{"compound": "Cs2Sr2SnRuO9", "space_group": "P2_1/c, No. 14", "method": "ML-r2SCAN meta-GGA", "net moment [μB/atom]": 0.00}